## ordered BaCu2Si0.25Ge0.75S4 in C2/c, temperature: 300
ML-DFT-r2SCAN results
isotropic average of the lattice thermal conductivity tensor at room temperature without isotopic disorder (phonon Boltzmann equation, r2SCAN meta-GGA): 0.85 W m-1 K-1

## C13H17N7O in P-1, (101) surface, from the bulk band edges
ML-DFT-HSE06 results
E_vac − E_VBM: 6.22 eV

## nickel(111)/Sc-terminated aluminium diboride-structured scandium diboride (11−21)
ML-r2SCAN+rVV10 results
remark: this method failed a lab check
work of separation (WoS): 3.10 J m-2

## SrYScS4 in P2/m, (001) face, from the bulk band edges
ML-r2SCAN+rVV10 results
E_vac − E_VBM: 2.87 eV

## Tb2S3 in Pnma, N on S's site, in the growth that favours it most
ML-r2SCAN with HSE06 band edges results
remark: further charges may be stable
formation energy (E_F = E_g/2): 2.02 eV

## Hf2VPd in P63/mmc, (10-10) surface
ML-DFT-r2SCAN results
surface energy γ: 1.83 J m-2

## ordered Sr0.5Ba2.5Sb2 in P3121
ML-DFT-HSE06 results
estimated bandgap: 1.13 eV

## ordered Ba0.5Ca0.5S in Fm-3m, (210) face, from the bulk band edges
ML-DFT-HSE06 results
E_vac − E_VBM: 4.86 eV

## SrSi3TeN4 in I23, (100) face, from the bulk band edges
ML-DFT-HSE06 results
E_vac − E_VBM: 5.52 eV

## Tb5GeTe4 in C2/m
ML-r2SCAN+rVV10 results
formation energy: -1.55 eV per atom

## cubic gallium phosphide (110)/trigonal Zr5Te6(10-11) stack
ML-r2SCAN+rVV10 results
remark: this method failed a lab check
work of interfacial separation: 0.73 J m-2

## La2MgC4 in P4/mbm
ML-DFT-r2SCAN results
G-modulus: 50 GPa

## Zn4PNCl2 in I-42m, (001) face, from the bulk band edges
ML-DFT-HSE06 results
E_vac − E_VBM: 6.45 eV

## Y5As4O in Immm, (011) surface
ML-r2SCAN+rVV10 results
WF: 3.25 eV

## InMg2VN4 in Pmn21
ML-DFT-r2SCAN results
static k value: 11.2

## C8H12ClN3O in P-1
ML-r2SCAN+rVV10 results
CBM effective mass: 6.0 m_e